Surrogate-model predictions

compound; method; remark; work of separation [J/m²]
tetragonal Ir3Si(110) on tetragonal Cr5B3(001); ML-predicted r2SCAN+rVV10; -; 6.84
rhombohedral Bi(01-12) on body-centered cubic Na(110); ML-predicted r2SCAN+rVV10; -; 0.99
hexagonal Nb2GaC(0001) on orthorhombic SrCaSi(001); ML-predicted r2SCAN+rVV10; this method failed a lab check: work of separation; 2.1
face-centered cubic Au(110) on tetragonal Zr3GeO8(101); ML-predicted r2SCAN+rVV10; this method failed a lab check: work of separation; 1.02
cubic SrO(100) on orthorhombic Cs2S3(010); ML-predicted r2SCAN+rVV10; -; 0.29
CuAu-I-type MnPt(001) on α-Al(100); ML-predicted r2SCAN+rVV10; -; 5.04
cubic Ir(110) on β-Li3Sb(110); ML-predicted r2SCAN+rVV10; this method failed a lab check: work of separation; 2.99
orthorhombic perovskite SrRuO3(010) on cubic LaS(100); ML-predicted r2SCAN+rVV10; -; 3.84
Ag(111)/WC-terminated W2C(110); ML-predicted r2SCAN+rVV10; this method has passed no lab check, and failed one on pairs that react; 2.34
tetragonal TaP(103) on tetragonal BaMoO4(112); ML-predicted r2SCAN+rVV10; this method failed a lab check: work of separation; 0.66
Pm-3m NdZn(110) on I-42d AgAlS2(101); ML-predicted r2SCAN+rVV10; this method failed a lab check: work of separation; 1.78
Fm-3m Cu(100) on Fm-3m KF(100); ML-predicted r2SCAN+rVV10; this method failed a lab check: work of separation; 0.32
I4/mmm Bi2O2Te(112) on R-3m NaErS2(0001); ML-predicted r2SCAN+rVV10; -; 0.62
cubic Rb2Te(111) on cubic ZrO2(111); ML-predicted r2SCAN+rVV10; -; 0.26
L21 Co2MnSn(100) on cubic HfC(100); ML-predicted r2SCAN+rVV10; -; 3.46
TaN(10-10) [P-6m2] on D019 Ti3Al(10-10); ML-predicted r2SCAN+rVV10; -; 3.62